In place of calculations or measurements, all entries below give a machine-learned model's estimate of what the named method would yield. Some random noise has been added.

ML-predicted HSE06 puts the pair stabilization energy (energy saved by combining two neutral defects into a neutral complex) for F occupying one S site and an interstitial Pd atom on neighbouring sites in MoS2 (P63/mmc) at 0.82 eV.
In the case of the nearest-neighbour configuration of an extra Cl atom between lattice sites and a single Cd atom replacing Zn in zinc-blende ZnS (remark: all defects neutral), the pair binding energy from ML-predicted HSE06 is 0.90 eV.
Checked the ML-predicted HSE06 defect-defect binding energy for substitutional C on the O site and a single Ba atom replacing Y on neighbouring sites in bixbyite Y2O3 (remark: all defects neutral) and got about 0.55 eV.
The association energy (energy released on pairing, with all species neutral) for the 1NN complex of Y on the Ga sublattice with the Br-on-O substitution in β-Ga2O3, according to ML-predicted HSE06, is 0.2 eV.
For the Sc monovacancy and interstitial Zn side by side in Sc2O3 (Ia-3), the association energy (energy released on pairing, with all species neutral) expected from ML-predicted HSE06 is 9.1 eV.
The ML-predicted HSE06 data give the pair binding energy for tetragonal SrTiO3 with the Ti vacancy sitting right next to the Sc-on-Sr substitution (remark: all defects neutral) as 3.8 eV.
We report the ML-predicted HSE06 defect binding energy (pair and separate parts all uncharged, positive means bound) for a defect pair in Ga2O3 with one Au atom in an interstitial position next to one Fe atom in an interstitial position as 1.1 eV.
